an ML model of a dielectric-dependent hybrid + spin-orbit coupling gives a PbSnO3/CaSnO3 heterostructure, (001) orientation, at the in-plane lattice constant of Ba0.5Pb0.5SnO3 (remark: this method failed a lab check) a band offset CBM(CaSnO3) − CBM(PbSnO3) of 0.20 eV.
an ML model of a dielectric-dependent hybrid + spin-orbit coupling predicts that LaGa0.5Lu0.5O3/LaScO3 on KTa0.25Nb0.75O3(001) (remark: this method failed a lab check) has a band offset CBM(LaScO3) − CBM(LaGa0.5Lu0.5O3) of -0.60 eV.
an ML model of a dielectric-dependent hybrid + spin-orbit coupling predicts that a Ba0.5Sr0.5Hf0.75Ti0.25O3/SrHfO3 heterostructure, (001) orientation, at the in-plane lattice constant of PbSnO3 (remark: this method failed a lab check) has a band offset CBM(SrHfO3) − CBM(Ba0.5Sr0.5Hf0.75Ti0.25O3) of 1.53 eV.
an ML model of a dielectric-dependent hybrid + spin-orbit coupling predicts that a β-Al0.25In0.5Ga1.25O3/β-(In0.125Ga0.875)2O3 heterostructure, (010) orientation, at the in-plane lattice constant of β-Al1.5Ga0.5O3 (remark: this method failed a lab check) has a band offset CBM(β-In0.25Ga1.75O3) − CBM(β-Al0.25In0.5Ga1.25O3) of 0.12 eV.